A fitted model's guesses for possibly hypothetical materials (not calculations).

According to ML-r2SCAN with hybrid band edges, an amorphous Hf0.8Ca0.2O1.8/1L WS2 stack (remark: a learned potential made the glass; this method failed a lab check) has an electron barrier of 2.47 eV.
At the ML-r2SCAN with hybrid band edges level, amorphous Lu0.8Si0.2O0.97N0.42 on In2AsP (remark: a learned potential made the glass; this method failed a lab check) shows an electron barrier of 2.58 eV.